HfTi5Ge2Pd (space group P6/mmm) | ML-r2SCAN | cohesive energy Ec: 5.2 eV/atom
SrScNbP2PtO11 (space group Pm) | ML-r2SCAN+rVV10 | cohesive energy Ec: 6.1 eV/atom